Be3AuC2 in P63/mmc was studied in ML-r2SCAN, where its average interband ε₂ between 800 and 2500 nm equals 10.6.
Sc8V7Fe14Te2Pt in P4/mmm was studied in ML-r2SCAN, where its average interband ε₂ between 800 and 2500 nm equals 36.9.
V13Fe3Ge21W7 in C2/m was studied in ML-r2SCAN, where its average interband ε₂ between 800 and 2500 nm equals 41.6.
Within ML-r2SCAN, CaTmRhGa in Amm2 is found to have an average interband ε₂ between 800 and 2500 nm of 39.6.
Within ML-r2SCAN, MgNb2Ni9 in P4/mmm is found to have an average interband ε₂ between 800 and 2500 nm of 43.3.
Ba6Ag5Si in Immm was studied in ML-r2SCAN, where its average interband ε₂ between 800 and 2500 nm equals 21.3.
Hf2CAgO in P4/mmm was studied in ML-r2SCAN, where its average interband ε₂ between 800 and 2500 nm equals 16.2.
ScRhAgAl in F-43m was studied in ML-r2SCAN, where its average interband ε₂ between 800 and 2500 nm equals 25.4.
Within ML-r2SCAN, Ac2ScMo3N6 in Cmm2 is found to have an average interband ε₂ between 800 and 2500 nm of 13.3.
Within ML-r2SCAN, FeCoP2 in P21/m is found to have an average interband ε₂ between 800 and 2500 nm of 14.6.
Within ML-r2SCAN, Hf4Zr8Ga6Fe15B2Ru5 in P4/mbm is found to have an average interband ε₂ between 800 and 2500 nm of 36.5.
Within ML-r2SCAN, SnSrAlO4 in I4mm is found to have an average interband ε₂ between 800 and 2500 nm of 0.1.